Predictions of a model fitted to DFT for known or invented materials (not simulated directly):

According to ML-DFT-r2SCAN, a stack with a mixed oxide of holmium (50%) and scandium (50%) between amorphous SiO2 and amorphous HfO2 (remark: a learned potential made the glass; this method failed a lab check; the HfO2 is largely crystalline) has a threshold shift of -0.247 V.
At the ML-DFT-r2SCAN level, HfLaW4(2 1 0) (space group No. 216) shows a surface energy of 2.43 J/m2.
At the ML-DFT-r2SCAN level, paired Co-on-Ta and Ta-on-Co antisites in TaCoRh6 (space group No. 123) (charge: 0) shows an energy to exchange two nearby atoms of 0.29 eV.
At the ML-r²SCAN+rVV10 with HSE06 band edges level, ML HfSe2/VS2 (remark: this method failed a lab check) shows an electron barrier of 0.77 eV.
According to ML-DFT-r2SCAN, Er2Sb2Mo4S9O9 (space group No. 2) (remark: without LO-TO splitting) has a highest zone-center phonon frequency of 841 cm-1.
According to ML-r²SCAN+rVV10, Ga(010) on Ta2C(01−12) (anti-CdI2 structure) (remark: this method failed a lab check) has a work of separation of 3.12 J/m².
At the ML-r²SCAN+rVV10 with HSE06 band edges level, ZnO(11−20) (wurtzite structure) with a Ta(110) overlayer shows an electron barrier of -0.26 eV.
At the ML-DFT-r2SCAN level, BaSeF6 (space group No. 31) shows a hole mass of 5.1 m_e.
According to ML-r²SCAN, quasi-harmonic to first order, Hf2Si (space group No. 140) has a mean linear thermal expansion at 300 K by r2SCAN of 6.8 10⁻⁶/K.
According to ML-HSE06 + SOC, the In0.125Al0.8125Ga0.0625As/GaAs interface grown on GaP(001) (remark: this method failed a lab check) has an electron barrier from the first layer into the second of 0.38 eV.
According to ML-DFT-r2SCAN, Ba2CrNbS6 (space group P63/mmc) (remark: without LO-TO splitting) has a highest zone-center phonon frequency of 416 cm-1.
At the ML-DFT-r2SCAN level, ScCoNiIn (space group F-43m) shows an estimated band gap of 0.00 eV.